Estimates for ideal, clean interfaces

crystal	method	work of separation [J/m²]
Fm-3m CdF2(111) on F-43m BeSe(111)A	ML-predicted r²SCAN+rVV10	1.46